Estimates from a network trained on simulations for real and hypothetical materials (not first-principles results):

| Crystal | Symmetry | Theory | Estimated bandgap energy [eV] |
|---|---|---|---|
| Sc6Cu2In | No. 71 | ML-r2SCAN | 0.00 |